Approximate values: calculated results with some random noise added.

In the case of a nearest-neighbor C<sub>S</sub>–Re<sub>W</sub> pair in 2H-tungsten disulfide (P6<sub>3</sub>/mmc), the relative energy of the most stable configuration found at 5.06 Å separation (q = -1, closest pair set to zero) from approximate DFT-r2SCAN is about 0.23 eV.
For a nearest-neighbor N<sub>O</sub>–N<sub>O</sub> pair in low quartz (silica), we find the approximate DFT-r2SCAN relative energy of the most stable configuration found at 3.58 Å separation (q = -2, closest pair set to zero) to be 0.1 eV.
The relative energy of the most stable configuration found at 5.45 Å separation (q = 0, closest pair set to zero) for a nearest-neighbor Bi<sub>Si</sub>–Ga<sub>Si</sub> pair in Si (silicon), according to approximate DFT-r2SCAN, is 0.5 eV.
Modelling Nb on Zr's site next to Sr on Zr's site in monoclinic ZrO2 (P21/c) with approximate DFT-r2SCAN, one finds that the relative energy of the most stable configuration found at 4.56 Å separation (q = -1, closest pair set to zero) is about 0.26 eV.
For reference, the approximate DFT-r2SCAN relative energy of the most stable configuration found at 3.85 Å separation (q = -1, closest pair set to zero) for a nearest-neighbor C<sub>Si</sub>–Ga<sub>Si</sub> pair in Si (silicon) is about 0.33 eV.
For reference, the approximate DFT-r2SCAN relative energy of the most stable configuration found at 3.23 Å separation (q = +3, closest pair set to zero) for B on Ga's site next to a vacancy of N in wurtzite GaN (P63mc) is about 1.91 eV.
In the approximate DFT-r2SCAN description of a nearest-neighbor Mg<sub>Ti</sub>–V<sub>O</sub> pair in rutile titanium dioxide (remark: sensitive to the host's soft mode), the relative energy of the most stable configuration found at 4.57 Å separation (q = 0, closest pair set to zero) is about 0.3 eV.
Method: approximate DFT-r2SCAN; property: relative energy of the most stable configuration found at 3.95 Å separation (q = -1, closest pair set to zero); structure: C on O's site next to F on O's site in HfZrO4 (Pc, an ordered alloy); value: 0.05 eV.
